Estimated by a model fitted to DFT

Within ML-predicted r2SCAN+rVV10, YScO3(110) [Pnma] with a Ge2ON2(110) [Cmc2_1] overlayer is found to have a work per unit area to separate the interface into two free surfaces of 2.19 J/m².

Within ML-predicted r2SCAN+rVV10, R-3m PdCoO2(0001) on P-6m2 WC(10-10) is found to have a work per unit area to separate the interface into two free surfaces of 5.11 J/m².

ZrB12(100) [Fm-3m] with a TiSi(110) [Pnma] overlayer was studied in ML-predicted r2SCAN+rVV10, where its work per unit area to separate the interface into two free surfaces equals 3.13 J/m².

Within ML-predicted r2SCAN+rVV10, P4/nmm InBi(102) on Cmcm Fe3Al2Si4(010) is found to have a work per unit area to separate the interface into two free surfaces of 1.67 J/m².

R-3 TiNb3O6(10-11) on Fm-3m Na2O(110) was studied in ML-predicted r2SCAN+rVV10, where its work per unit area to separate the interface into two free surfaces equals 2.28 J/m².

Ir(001) on BiOCl(001) was studied in ML-predicted r2SCAN+rVV10 (remark: this method failed a lab check: a work of adhesion's change between two substrates), where its reversible work per unit area to separate the interface into two free surfaces equals 0.63 J/m².

Within ML-predicted r2SCAN+rVV10, Ti(0001) [P6_3/mmc] with a Ta2Te3(20-1) [C2/m] overlayer is found to have a work per unit area to separate the interface into two free surfaces of 1.79 J/m².

Hf(10-10) [P6_3/mmc] with a Zr2Ni(101) [I4/mcm] overlayer was studied in ML-predicted r2SCAN+rVV10, where its work per unit area to separate the interface into two free surfaces equals 3.76 J/m².